Estimates, from a fitted model

# ML-estimated lattice constant a [Å]
cerium gallium zinc sulfide (Ce3GaZnS7) (P6_3, #173) | 10.3
ErGeCo (P4/nmm, #129) | 5.18
SmGe2Pt2 (I4/mmm, #139) | 4.32
Rb2TaF6 (P-31m) | 6.5
strontium gadolinium boride (Sr4GdB8) (I4/mmm, #139) | 5.43
intermetallic SrBeSn (P6_3/mmc, #194) | 4.49
intermetallic Ag0.95In0.05 (Fm-3m, #225) | 7.0
sodium rhodium carbide (Na2RhC2) (P-3m1, #164) | 4.36
NdTeI (P4/nmm, #129) | 4.88
Mg2Ag2S3O12 (P213) | 8.1
LaBPt3 (P4mm) | 4.11
Cs3NbO3.2Se0.8 (P-43m) | 8.6
rubidium zirconium arsenide (RbZr2As2) (I4/mmm, #139) | 4.08
yttrium aluminum iodide (YAlI) (P-3m1, #164) | 4.19
CrAsCo (P-62m, #189) | 6.16
holmium rhodium silicide (HoRh6Si4) (P-6m2, #187) | 7.0
NaCa2LaGe4O12 (Pm-3m) | 6.5
intermetallic TbFeRh (P6_3/mmc, #194) | 5.91
intermetallic Ca3Pd1.6Ir0.4 (R-3, #148) | 10.2
strontium niobium cobalt oxide (Sr2Nb0.72Co0.28O4) (I4/mmm, #139) | 4.81
strontium cobalt nickel arsenide (SrCo1.89Ni0.11As2) (I4/mmm, #139) | 3.96
europium gallium iodide (Eu3GaI3) (I4_132, #214) | 10.6
intermetallic Hf2CuIr5 (P4/ncc, #130) | 4.40
cesium potassium lead fluoride (CsK0.21Pb0.9F2.79) (Pm-3m, #221) | 5.24